To the reader: each result here is what a machine-learned model estimates the named functional would give, not a calculation or measurement. Some random noise has been added.

For Al3Sc(111) on C49-type TiSi2(111) with fluorine at 2/3 monolayer coverage where the two meet (remark: this method has passed no lab check, and failed one on pairs that react), the relaxed interfacial work of separation at the surrogate r2SCAN+rVV10 level of theory is 0.72 J/m2.
Based on surrogate HSE, the attachment energy (one extra neutral interstitial joining a neutral cluster, positive if bound) for the hafnium interstitial held at a single As3V defect in diamond-cubic Ge (Fd-3m) is estimated at 2.6 eV.
Entry for Zr on Ge's site next to interstitial N in zinc-blende SiGe (F-43m, an ordered alloy): surrogate HSE binding energy (positive if they attract) (between neutral defects) = 2.6 eV.
If surrogate r²SCAN is used for an overlayer of Ru(0001) on baddeleyite-type HfO2(-111) with a sheet density of 2.3e14 oxygen atoms per cm² at the buried interface (remark: not checked against measurements), the resulting relaxed separation energy per unit area is 1.1 J/m2.
Property: complex binding energy (neutral pair from neutral constituents, isolated defects minus complex); system: the complex formed by fluorine at an interstitial site and iron at an interstitial site in anatase titania (I4<sub>1</sub>/amd, tetragonal); surrogate HSE value: about 3.7 eV.
The entry for Li(110) on Nb-terminated NbB2(0001) with 1.20 ML of carbon trapped beneath the film (remark: not checked against measurements) records the surrogate r²SCAN relaxed separation energy per unit area as 3.0 J/m2.
Question: For the Ag(i)–Mo(i) pair in zinc-blende gallium monoarsenide (F-43m, no. 216), what is the binding energy (positive if they attract) (between neutral defects) in surrogate HSE? Answer: 0.5 eV.
Next is Au(001) on CaWO4(001) with boron at a dose of 8.3e14 cm^-2 where the two meet (remark: not checked against measurements), where surrogate r²SCAN puts the relaxed work of separation (cost per unit area of detaching the film, with the impurity on the more favourable face) at 0.6 J/m2.
The surrogate HSE result for the complex binding energy for neutral defects (positive if bound) of the sulfur interstitial next to vanadium replacing zirconium in baddeleyite (ZrO2) is about 4.3 eV.
Q: What is the surrogate r²SCAN interface segregation energy (referenced to the dopant inside the semiconductor, negative if the best interface site attracts it) for interstitial carbon placed at the a-SiO2-on-SiGe3(001) interface (remark: an idealized interface; a learned potential made the glass)? A: about -0.54 eV.
Surrogate HSE | a Cl–Mn defect pair (Clᵢ–Mnᵢ) in diamond-cubic germanium (Fd3̄m) | binding energy (positive if they attract) (between neutral defects) | 0.4 eV
For the interface between Sn(100) and LiTaO3(10-10) containing 7.8 atoms of boron per square nanometre (remark: this method failed a lab check: a work of adhesion's change between two substrates), the relaxed separation work (lower of the values for leaving the impurity on the film or on the substrate) expected from surrogate r2SCAN+rVV10 is 0.7 J/m2.
If you need the relaxed work of separation (cost per unit area of detaching the film, with the impurity on the more favourable face) for the Na(110)-on-polar orthorhombic hafnia-type ZrO2(210) interface carrying 12.1 boron atoms per square nanometre (remark: not checked against measurements), surrogate r²SCAN gives 1.0 J/m2.
Checked the surrogate r2SCAN+rVV10 work of adhesion (energy per area to part the interface into relaxed surfaces, leaving the impurity where the energy is lower) for the V(110)/Ti5Si3(10-10) boundary decorated with fluorine at 2.6 atoms per nm² (remark: this method has passed no lab check, and failed one on pairs that react) and got 3.9 J/m2.
